Please note that all values here are machine-learned estimates of the indicated method's results, not actual calculations or measurements. Some random noise has been added.

We consider the Sb(0001)-on-La2SiO5(100) (X1 oxyorthosilicate structure) interface carrying a sheet density of 1.9e14 C atoms per cm² (remark: this method failed a lab check: a work of adhesion's change between two substrates), for which the ML-r2SCAN+rVV10 relaxed work of adhesion is 0.42 J/m².
The short answer is that the ML-r2SCAN+rVV10 relaxed interfacial work of separation for the W(110)-on-LaPO4(010) (monazite structure) interface carrying 4.6 atoms of Cl per square nanometre (remark: this method failed a lab check: a work of adhesion's change between two substrates) is about 0.40 J/m².
The ML-r2SCAN+rVV10 result for the relaxed interfacial work of separation of Cu(111) on Ti2N(111) (anti-rutile structure) with Cr at a dose of 1.1e15 cm^-2 trapped beneath the film (remark: this method has passed no lab check, and failed one on pairs that react) is 3.6 J/m².
When the Sn(100)/ZrN(001) (rock salt structure) junction incorporating S at a dose of 6.7e14 cm^-2 (remark: this method has passed no lab check, and failed one on pairs that react) is treated with ML-r2SCAN+rVV10, the work of adhesion (energy per area to part the interface into relaxed surfaces, leaving the impurity where the energy is lower) is 1.0 J/m2.
Density functional theory with ML-r2SCAN puts the impurity-modified work of separation for a film of Cu3Au(111) on Co-ended CoSi(111) (FeSi structure) with a sheet density of 1.3e15 N atoms per cm² at the interface (remark: not checked against measurements) at 1.07 J/m².
Method: ML-r2SCAN; property: interfacial work of separation (both surfaces relaxed, impurity retained by the one that binds it more strongly); structure: tungsten carbide-type TaN(10-10) coated with Ru(0001), with 5.9e14 Cl atoms per square centimetre at the boundary (remark: not checked against measurements); value: about 0.1 J/m².
The short answer is that the ML-r2SCAN+rVV10 work of separation (relaxed, with the impurity staying on whichever surface gives the lower energy) for Bi(0001) deposited over Cr at an areal density of 12.5 nm^-2 on La2O3(0001) (A-type sesquioxide structure) (remark: this method failed a lab check: a work of adhesion's change between two substrates) is 1.1 J/m².
